Estimates, from a fitted model

Columns: ML-estimated polycrystalline Poisson's ratio; ML-estimated Debye temperature [K]; ML-estimated mean atomic volume [Å³]; ML-estimated enthalpy of formation from the elements [eV/atom]
Cs3YO3: 0.33 177 25.3 -2.3
H8N7: 0.30 314 8.72 0.10
scandium titanium oxide (Sc0.38Ti0.62O1.9091): 0.30 652 11.34 -3.5
Ba3Li4Zr2P2O14: 0.27 443 13.01 -3.1
C6H4N2O3: 0.30 283 10.41 -0.26
Ce0.4V0.6: 0.33 184 20.7 0.01
intermetallic CeAl8Cu4: 0.24 437 15.75 -0.32
intermetallic La2Sc2Ti2Ga: 0.29 243 24.8 -0.27